# Predictions of a model fitted to DFT for known or invented materials

[ML-r2SCAN+rVV10] FrNbN2(100) surface (I-42d): valence band maximum below the vacuum level = 2.84 eV
[ML-r²SCAN] RbHfAsSe (R3m), (01-12) surface: valence band maximum below the vacuum level = 3.90 eV
[ML-r2SCAN+U] Mn3Nb2O8 (P31c), (10-11) surface: valence band maximum below the vacuum level = 5.55 eV
[ML-r²SCAN] copper vanadium telluride(001) surface (I-4c2): valence band maximum below the vacuum level = 4.66 eV
[ML-r2SCAN+rVV10] Cd2ZnTe3(010) surface (Cmc21): valence band maximum below the vacuum level = 5.50 eV
[ML-r²SCAN] Sr12MgTi5Ge6O35(10-10) surface (P321): valence band maximum below the vacuum level = 5.87 eV
[ML-r2SCAN+rVV10] CdBeSe2(010) surface (Pna21): valence band maximum below the vacuum level = 6.15 eV
[ML-r2SCAN+U] In2SiF6(111) surface (Fmmm): valence band maximum below the vacuum level = 5.85 eV